ML estimates for materials that may not exist (not first-principles results).

At the ML-r²SCAN level, Hf2ZrGe9O24 [P-3m1] shows a predicted volume deformation potential of the minimum direct band gap of -10.41 eV.

According to ML-r²SCAN+U, Ba2O6VW [#12] has a predicted volume deformation potential of the minimum direct band gap of 2.28 eV.

At the ML-r²SCAN+rVV10 level, MoN4Sc2 [#74] shows a predicted volume deformation potential of the minimum direct band gap of 1.27 eV.

At the ML-r²SCAN+U level, Rh(BCl4)2 [C2/c] shows a predicted volume deformation potential of the minimum direct band gap of 0.45 eV.

At the ML-r²SCAN level, AlBaLaO6Ti [#62] shows a predicted volume deformation potential of the minimum direct band gap of -2.00 eV.

At the ML-r²SCAN+rVV10 level, CoGe8H9NO6 [#2] shows a predicted volume deformation potential of the minimum direct band gap of 1.05 eV.

At the ML-r²SCAN+rVV10 level, Ba2GaInSe5 [#36] shows a predicted volume deformation potential of the minimum direct band gap of 0.15 eV.

According to ML-r²SCAN, As2OS2 [#2] has a predicted volume deformation potential of the minimum direct band gap of 1.35 eV.

At the ML-r²SCAN+rVV10 level, C22H24O6Te2 [#2] shows a predicted volume deformation potential of the minimum direct band gap of 1.16 eV.

At the ML-r²SCAN+U level, Mn9O16Zn3 [#115] shows a predicted volume deformation potential of the minimum direct band gap of 2.03 eV.

At the ML-r²SCAN level, Be2CsF7Na2 [#14] shows a predicted volume deformation potential of the minimum direct band gap of -5.52 eV.

At the ML-r²SCAN+rVV10 level, Br6Rb3Sm [#148] (remark: 4f levels left out) shows a predicted volume deformation potential of the minimum direct band gap of -0.34 eV.

According to ML-r²SCAN+U, Cl7MoOSe [#2] has a predicted volume deformation potential of the minimum direct band gap of 0.43 eV.

At the ML-r²SCAN+U level, BaCo2Mn2O8 [#148] shows a predicted volume deformation potential of the minimum direct band gap of -0.61 eV.

According to ML-r²SCAN, Be3K2S4 [#9] has a predicted volume deformation potential of the minimum direct band gap of 1.10 eV.

At the ML-r²SCAN level, Ag2GaOS3Y [#1] shows a predicted volume deformation potential of the minimum direct band gap of -1.26 eV.